Approximate values from a learned model for materials that may not exist (not calculations).

When glassy aluminum lanthanum silicon oxide (La/(Al+La+Si) = 0.36, Si/(Al+La+Si) = 0.08) is calculated with ML-DFT (r2SCAN) (remark: a learned potential made the glass), the formation energy E_f is -3.35 eV atom⁻¹. When the (211) surface of Pd8Hf (I4/mmm) is calculated with ML-DFT (r2SCAN), the work function is 4.59 eV. We ran ML-r2SCAN+rVV10 on the (010) Ag2 As1 S2 surface (#7) and found that its surface energy per unit area is 0.46 J/m². We ran ML-r2SCAN+rVV10 on Cl5 In4 Li1 Se3 (#15) and found that its rigidity modulus is 11.7 GPa. We ran ML-DD-RSH-CAM on N on the O site in O1 Se3 Si2 (#8) (remark: further charges may be stable) and found that its (0/-) acceptor level above the valence band is 1.90 eV. When Pnma BaCu2Se2(101) on top of Cmcm MgTi2O5(001) is calculated with ML-r2SCAN+rVV10 with HSE06 band edges, the valence band lineup (BaCu2Se2 measured from MgTi2O5) is 3.09 eV. When Sn migration by the vacancy mechanism in SnAs2Te4 (R-3m) (charge: 2, path: the easiest) is calculated with ML-HSE06 on a learned potential's paths, the migration energy barrier is 1.58 eV. We ran an ML model of a dielectric-dependent hybrid+SOC on LaAl0.5Ga0.5O3/KNbO3 on LaScO3(001) (remark: this method failed a lab check) and found that its valence band lineup (LaAl0.5Ga0.5O3 measured from KNbO3) is -0.11 eV. When I1 O6 Pb1 Rb1 (#182) is calculated with ML-DFT (r2SCAN), the compression modulus is 46.9 GPa. We ran ML-r2SCAN+rVV10 on the In(101)/single-layer ZrNCl contact and found that its work per unit area to rigidly separate the interface is 0.32 J/m². We ran ML-r2SCAN+rVV10 on glassy HfScAlON (25.3 at.% Hf, 13.1 at.% Sc, 2.5 at.% Al, 29.6 at.% O and 29.6 at.% N) (remark: a learned potential made the glass) and found that its Young's modulus (Y) is 158 GPa. When glassy IGTO (In:Sn:Ga = 50:46:4) is calculated with ML-r2SCAN+rVV10 (remark: a learned potential made the glass), the ΔEf is -1.77 eV atom⁻¹.